Q: What does ML-r²SCAN give for CaTaO2N (Ima2)?
A: The hole mass is 0.68 m_e.

Task: estimate the ML-r2SCAN+U result for KScP3HO10 (P-6m2).
Answer: hole mass 4.9 m_e

Task: estimate the ML-r2SCAN+U result for Hf3Cr2Sn(PO4)6 (P1).
Answer: hole mass 36 m_e

Q: What does ML-r²SCAN give for Cu2TlOsO4 (C2)?
A: The hole mass is 3.2 m_e.